Values estimated by a neural network for possibly hypothetical materials:

1. MgS [Fm3̄m, no. 225], P_S: ML-r2SCAN with HSE06 band edges (remark: further charges may be stable) charge-state transition level (-/0) referenced to the VBM 1.30 eV
2. YTaF₈ [P422, no. 89], Fᵢ: ML-r2SCAN with HSE06 band edges (remark: further charges may be stable) charge-state transition level (0/+) referenced to the VBM 1.42 eV
3. FrK₂PdF₅ [P4/mbm, no. 127], Al_K, in the growth that favours it most: ML-r2SCAN with HSE06 band edges (remark: further charges may be stable) defect formation energy E^f for a mid-gap Fermi level 3.88 eV
4. LiAsWSe5 [Cc], neutral Se vacancy, Se-rich: ML-DFT (r2SCAN) ΔEf 0.94 eV
5. amorphous As80La20 oxide: ML-DFT (r2SCAN) (remark: a learned potential made the glass) formation energy -2.16 eV/atom
6. amorphous As43Ge24Te33: ML-r2SCAN+rVV10 (remark: a learned potential made the glass) formation energy 0.09 eV/atom
7. FrK₄Rb₃Pu₄Cl₂₄ [P4̄3m, no. 215]: ML-r2SCAN+rVV10 effective mass (holes) 11.8 m_e
8. NaBaYCl₆ [P3̄1c, no. 163]: ML-hybrid DFT (HSE06) predicted band gap 6.73 eV
9. (111) TbCu₄Sn surface [F4̄3m, no. 216]: ML-DFT (r2SCAN) surface energy σ 1.23 J/m²
10. LaGePo₃ [P2₁/c, no. 14]: ML-DFT (r2SCAN) r2SCAN high-frequency relative permittivity 15.8
11. Rb₄Na₄SrLiBr₁₁ [P1̄, no. 2]: ML-r2SCAN+rVV10 effective mass (holes) 4.1 m_e
12. bilayer TaOsS4: ML-r2SCAN+rVV10 (remark: this method failed a lab check) work of adhesion (Wad) 0.362 J/m²